Machine-learning estimates, not calculations

crystal & symmetry & case & functional & remark & result \\
\hline
monoclinic HfO2 & P21/c & Mn on Hf's site next to P on O's site & estimated HSE06 hybrid DFT & shallow levels aren't counted & (3+/2+) CTL below the CBM 3.5 eV \\
β-silicon nitride & #176 & La-Cr pair (La$_\text{Si}$–Cr$_\text{i}$) & ML-HSE06 hybrid DFT & - & binding energy E$_b$ ((La$_\text{Si}$-Cr$_\text{i}$)$^{2+}$ formed from La$_\text{Si}^{0}$ + Cr$_\text{i}^{2+}$, energy cost of separating the pair) 1.78 eV \\
C-type yttrium oxide & - & La-Mg pair (La$_\text{Y}$–Mg$_\text{Y}$) & ML-HSE06 hybrid DFT & shallow levels aren't counted & (1+/0) CTL above the VBM 0.92 eV \\
hafnon (hafnium silicate) & - & Zn-vacancy pair (Zn$_\text{Si}$–V$_\text{Si}$) & surrogate HSE06 hybrid DFT & shallow levels aren't counted & (2+/1+) CTL above the VBM 0.07 eV \\
diamond cubic silicon & - & Bi-F pair (Bi$_\text{Si}$–F$_\text{Si}$) & estimated HSE06 hybrid DFT & - & binding energy E$_b$ ((Bi$_\text{Si}$-F$_\text{Si}$)$^{2+}$ formed from Bi$_\text{Si}^{1+}$ + F$_\text{Si}^{1+}$, energy cost of separating the pair) 1.01 eV \\
cubic zinc selenide & #216 & vacancy-assisted diffusion of substitutional Fe on Zn sites, zinc-blende, 1- charge state & ML-estimated r2SCAN meta-GGA & - & migration barrier 1.34 eV \\
cubic boron nitride & #216 & O-Mn pair (O$_\text{N}$–Mn$_\text{i}$) & surrogate HSE06 hybrid DFT & shallow levels aren't counted & (3+/2+) CTL below the CBM 4.62 eV \\
cubic silicon carbide & #216 & Nb diffusing interstitially, 3C, neutral charge state & surrogate r2SCAN meta-GGA & - & migration barrier 1.79 eV \\
C & Fd-3m & Si on C's site next to Ti on C's site & estimated HSE06 hybrid DFT & shallow levels aren't counted & (1+/0) CTL above the VBM 1.98 eV \\
anatase TiO2 & I41/amd & Be on Ti's site next to Mo on Ti's site & surrogate HSE06 hybrid DFT & - & binding energy E$_b$ ((Be$_\text{Ti}$-Mo$_\text{Ti}$)$^{2+}$ formed from Be$_\text{Ti}^{0}$ + Mo$_\text{Ti}^{2+}$, energy cost of separating the pair) 0.33 eV \\
wurtzite gallium nitride & - & H-Mn pair (H$_\text{i}$–Mn$_\text{i}$) & estimated HSE06 hybrid DFT & shallow levels aren't counted & (2+/1+) CTL below the CBM 1.48 eV \\
β-gallium oxide & #12 & As-vacancy pair (As$_\text{O}$–V$_\text{O}$) & ML-HSE06 hybrid DFT & shallow levels aren't counted & (3+/1+) CTL above the VBM 1.71 eV \\
zinc-blende GaAs & F-43m & Ba on Ga's site next to interstitial Cr & ML-HSE06 hybrid DFT & - & binding energy E$_b$ (E$_F$ at the VBM, energy cost of separating the pair) 0.46 eV \\
cubic Sc2O3 & Ia-3 & vacancy of O next to interstitial C & ML-HSE06 hybrid DFT & - & binding energy E$_b$ ((V$_\text{O}$-C$_\text{i}$)$^{2+}$ formed from V$_\text{O}^{2+}$ + C$_\text{i}^{0}$, energy cost of separating the pair) 1.69 eV \\
Al2O3 & C2/m & Ru migration by the interstitial mechanism, θ-phase, charge 0 & estimated HSE06 hybrid DFT & - & migration barrier 0.67 eV \\
baddeleyite (zirconia) & - & Ba-Ni pair (Ba$_\text{Zr}$–Ni$_\text{i}$) & ML-predicted HSE06 hybrid DFT & - & binding energy E$_b$ ((Ba$_\text{Zr}$-Ni$_\text{i}$)$^{0}$ formed from Ba$_\text{Zr}^{2-}$ + Ni$_\text{i}^{2+}$, energy cost of separating the pair) 1.29 eV \\
bixbyite indium oxide & #206 & Hf-Cu pair (Hf$_\text{In}$–Cu$_\text{i}$) & ML-HSE06 hybrid DFT & - & binding energy E$_b$ (neutral defects, energy cost of separating the pair) -0.25 eV \\
monoclinic IGZO & #10 & Ti-O pair (Ti$_\text{In}$–O$_\text{i}$), an ordered alloy & surrogate HSE06 hybrid DFT & shallow levels aren't counted & (2+/1+) CTL above the VBM 0.22 eV \\
cubic BAs & F-43m & Mg on B's site next to Sr on B's site & ML-HSE06 hybrid DFT & - & binding energy E$_b$ (neutral defects, energy cost of separating the pair) 1.28 eV \\
monoclinic HZO & #7 & Fe-Ge pair (Fe$_\text{Zr}$–Ge$_\text{Hf}$), an ordered alloy & estimated HSE06 hybrid DFT & shallow levels aren't counted & (2+/1+) CTL above the VBM 0.5 eV \\
alpha-quartz SiO2 & P3221 & B on Si's site next to interstitial O & surrogate HSE06 hybrid DFT & - & binding energy E$_b$ ((B$_\text{Si}$-O$_\text{i}$)$^{1+}$ formed from B$_\text{Si}^{0}$ + O$_\text{i}^{1+}$, energy cost of separating the pair) 2.11 eV \\
BeO & P63mc & Ga migration by the interstitial mechanism, wurtzite, charge -1 & ML-r2SCAN meta-GGA & - & migration barrier 0.96 eV \\
cassiterite (tin dioxide) & - & Ta-N pair (Ta$_\text{Sn}$–N$_\text{i}$) & ML-HSE06 hybrid DFT & - & binding energy E$_b$ ((Ta$_\text{Sn}$-N$_\text{i}$)$^{1+}$ formed from Ta$_\text{Sn}^{1+}$ + N$_\text{i}^{0}$, energy cost of separating the pair) 0.44 eV \\
Si2N2O & Cmc21 & C on O's site next to interstitial H & ML-estimated HSE06 hybrid DFT & shallow levels aren't counted & (1−/3−) CTL above the VBM 6.49 eV \\
B1 magnesium oxide & - & La-Li pair (La$_\text{Mg}$–Li$_\text{Mg}$) & ML-predicted HSE06 hybrid DFT & - & binding energy E$_b$ (E$_F$ at midgap, energy cost of separating the pair) 0.59 eV \\
cubic calcium fluoride & #225 & F-N pair (F$_\text{Ca}$–N$_\text{i}$) & surrogate HSE06 hybrid DFT & - & binding energy E$_b$ (E$_F$ at the CBM, energy cost of separating the pair) -0.05 eV \\
α-tin monoxide & #129 & Mn-Ta pair (Mn$_\text{Sn}$–Ta$_\text{Sn}$) & ML-estimated HSE06 hybrid DFT & - & binding energy E$_b$ ((Mn$_\text{Sn}$-Ta$_\text{Sn}$)$^{0}$ formed from Mn$_\text{Sn}^{1-}$ + Ta$_\text{Sn}^{1+}$, energy cost of separating the pair) 0.43 eV \\
tungstenite (tungsten disulfide) & #194 & Cl-Hf pair (Cl$_\text{S}$–Hf$_\text{W}$) & estimated HSE06 hybrid DFT & - & binding energy E$_b$ (E$_F$ at the CBM, energy cost of separating the pair) 1.1 eV \\
tetragonal zirconium silicate & #141 & P-Zn pair (P$_\text{O}$–Zn$_\text{Si}$) & surrogate HSE06 hybrid DFT & - & binding energy E$_b$ (E$_F$ at the VBM, energy cost of separating the pair) 4.15 eV \\
α-germanium & - & S-Li pair (S$_\text{Ge}$–Li$_\text{i}$) & ML-HSE06 hybrid DFT & - & binding energy E$_b$ (E$_F$ at the VBM, energy cost of separating the pair) -0.13 eV \\
2H-tungsten diselenide & #194 & Ca-S pair (Ca$_\text{W}$–S$_\text{Se}$) & estimated HSE06 hybrid DFT & - & binding energy E$_b$ (neutral defects, energy cost of separating the pair) 0.55 eV \\
wurtzite AlN & P63mc & Re on Al's site next to interstitial Cr & estimated HSE06 hybrid DFT & shallow levels aren't counted & (1+/0) CTL above the VBM 3.51 eV \\